Tb2WO6 (space group P21/c) by ML-r²SCAN => lattice vibrational free energy at 600 K -55 meV atom⁻¹
ZnNiPtO4 (space group Imma) by ML-r²SCAN+U => lattice vibrational free energy at 600 K -38 meV atom⁻¹
NaIrBi (space group I4/mmm) by ML-r²SCAN => lattice vibrational free energy at 600 K -218 meV atom⁻¹
As8Se9S3 (space group P-3) by ML-r²SCAN+rVV10 => lattice vibrational free energy at 600 K -184 meV atom⁻¹
SrAl2As2 (space group P63/mmc) by ML-r²SCAN => lattice vibrational free energy at 600 K -139 meV atom⁻¹
CsFeH4P4O14 (space group P-1) by ML-r²SCAN+U+rVV10 => lattice vibrational free energy at 600 K 36 meV atom⁻¹
SrRuSb (space group P-6m2) by ML-r²SCAN+rVV10 => lattice vibrational free energy at 600 K -201 meV atom⁻¹
Sr3NiO4 (space group R-3) by ML-r²SCAN+U => lattice vibrational free energy at 600 K -100 meV atom⁻¹
Sc3GaS6 (space group Cmc21) by ML-r²SCAN => lattice vibrational free energy at 600 K -109 meV atom⁻¹
Sr3SnTe4 (space group C2/m) by ML-r²SCAN+rVV10 => lattice vibrational free energy at 600 K -248 meV atom⁻¹
Ca2Ta4C5 (space group P-3m1) by ML-r²SCAN => lattice vibrational free energy at 600 K -54 meV atom⁻¹
Rb2TlFeO4 (space group I-4) by ML-r²SCAN+U => lattice vibrational free energy at 600 K -133 meV atom⁻¹